1. stack of two AlSiI3 monolayers: ML-r²SCAN+rVV10 (remark: this method failed a lab check) separation energy per unit area 0.183 J m-2
2. stack of two Mn2SeTe2 monolayers: ML-r²SCAN+rVV10 (remark: this method failed a lab check) separation energy per unit area 0.432 J m-2
3. stack of two TaTe2 monolayers: ML-r²SCAN+rVV10 (remark: this method failed a lab check) separation energy per unit area 0.413 J m-2
4. bilayer CaB2Se2H10: ML-r²SCAN+rVV10 (remark: this method failed a lab check) separation energy per unit area 0.225 J m-2